Estimated by a model fitted to DFT

At the ML-estimated r²SCAN+rVV10 level, Ba3SiO5(001) covered by Sr3SiO(010) shows a work of separation of 2.09 J/m².
At the ML-estimated r²SCAN+rVV10 level, YPt2(110) covered by TiW(110) [bcc (110)] shows a work of separation of 4.3 J/m².
At the ML-estimated r²SCAN+rVV10 level, Ca4As2O(001) covered by Sr3SiO(010) shows a work of separation of 0.89 J/m².
According to ML-estimated r²SCAN+rVV10, CdZnTe2(112) [zincblende (110)] covered by CdTe(110) has a work of separation of 0.81 J/m².
At the ML-estimated r²SCAN+rVV10 level, P4/mmm TiAlN2(001) [rock salt (100)] on C2/m Hf2Te(001) shows a work of separation of 1.39 J/m².
According to ML-estimated r²SCAN+rVV10, Sr(111) on LaInO3(001) (orthorhombic perovskite structure) (remark: this method failed a lab check: a work of adhesion's change between two substrates) has a work of separation of 2.33 J/m².
At the ML-estimated r²SCAN+rVV10 level, Cu2CdGeSe4(001) covered by Ir2P(110) (remark: this method failed a lab check: work of separation) shows a work of separation of 1.29 J/m².
At the ML-estimated r²SCAN+rVV10 level, TiSi2(001) (Cmcm) covered by Pt(100) shows a work of separation of 5.29 J/m².
According to ML-estimated r²SCAN+rVV10, Al4CO4(110) covered by LaRh2(111) (remark: this method failed a lab check: work of separation) has a work of separation of 1.88 J/m².
At the ML-estimated r²SCAN+rVV10 level, Ti2GaC(10-10) covered by RuO2(100) shows a work of separation of 2.77 J/m².
According to ML-estimated r²SCAN+rVV10, F-43m GaSb(110) on P42/mnm GeO2(110) has a work of separation of 0.87 J/m².
According to ML-estimated r²SCAN+rVV10, Cmcm YGe3(010) on I4/mcm TlInSe2(110) (remark: this method failed a lab check: work of separation) has a work of separation of 1.64 J/m².
At the ML-estimated r²SCAN+rVV10 level, PdCu3(100) covered by Cr(100) shows a work of separation of 3.22 J/m².
At the ML-estimated r²SCAN+rVV10 level, ZrSe3(101) covered by HfRu(110) (remark: this method failed a lab check: work of separation) shows a work of separation of 2.5 J/m².
According to ML-estimated r²SCAN+rVV10, PtSn(10-10) covered by Pt2Ge3(001) has a work of separation of 1.89 J/m².
At the ML-estimated r²SCAN+rVV10 level, Nb3Sn(110) covered by V2B3(010) shows a work of separation of 5.12 J/m².
At the ML-estimated r²SCAN+rVV10 level, Pm-3m SrMg(110) on P4/nmm LaOF(100) (remark: this method failed a lab check: work of separation) shows a work of separation of 1.21 J/m².
At the ML-estimated r²SCAN+rVV10 level, ScSi(111) covered by Mo(110) shows a work of separation of 4.18 J/m².
According to ML-estimated r²SCAN+rVV10, ZrNi3(10-11) covered by Ni2Si(100) has a work of separation of 4.45 J/m².
According to ML-estimated r²SCAN+rVV10, CuAl2(101) covered by TaSi2(10-10) has a work of separation of 2.95 J/m².
According to ML-estimated r²SCAN+rVV10, hexagonal C(0001) covered by ThRh3(110) has a work of separation of 1.17 J/m².
According to ML-estimated r²SCAN+rVV10, Fe(110) covered by TiIr3(100) has a work of separation of 5.14 J/m².
At the ML-estimated r²SCAN+rVV10 level, Cu3Au(111) on ZrC(110) (rock salt structure) (remark: this method has passed no lab check, and failed one on pairs that react) shows a work of separation of 3.52 J/m².
According to ML-estimated r²SCAN+rVV10, C2/m NbTe2(10-1) on P4/nmm ZrS(001) has a work of separation of 0.56 J/m².